# Surrogate-model predictions for known or invented materials

We ran ML-r2SCANh on Ba24Hf5HgO36 (P-3) and found that its E_form is -2.97 eV/atom. When In3La3Mo2Nb6Ru3 (P-6m2) is calculated with ML-r2SCAN, the E_form is -0.17 eV/atom. We ran ML-r2SCAN+U on B2Ca2NbO6 (R-3m) and found that its E_form is -2.90 eV/atom. When MgZrO3 (magnesium zirconate) (R-3) is calculated with ML-r2SCAN, the E_form is -3.36 eV/atom. We ran ML-r2SCANh on CsHoOSe (P-3m1) and found that its E_form is -2.51 eV/atom. We ran ML-r2SCAN+rVV10 on Pt3Ti (Pm-3m) and found that its E_form is -0.94 eV/atom. When Si4Ti3Zr2 (Pnma) is calculated with ML-r2SCAN, the E_form is -0.94 eV/atom. When Cu2HfZn2 (C2/m) is calculated with ML-r2SCAN, the E_form is -0.15 eV/atom. When CuNiO10Pd3Tl2 (P-1) is calculated with ML-r2SCAN+U, the E_form is -0.72 eV/atom. When Al2LaO6Sc (R32) is calculated with ML-r2SCAN, the E_form is -3.58 eV/atom. When CdSnO3 (cadmium metastannate) (C2/c) is calculated with ML-r2SCAN, the E_form is -1.60 eV/atom. We ran ML-r2SCAN on Ga4In4O11 (P4_332) and found that its E_form is -1.78 eV/atom. We ran ML-r2SCAN on CoY15N8 (Imm2) and found that its E_form is -1.21 eV/atom. We ran ML-r2SCAN on Sr2MgCoSi6 (Cmmm) and found that its E_form is -0.25 eV/atom. We ran ML-r2SCAN on Ir2Nb3NiRh2 (Pmmm) and found that its E_form is -0.50 eV/atom. We ran ML-r2SCAN+U on Co3F18Ni2Sr4 (Pnma) and found that its E_form is -3.19 eV/atom.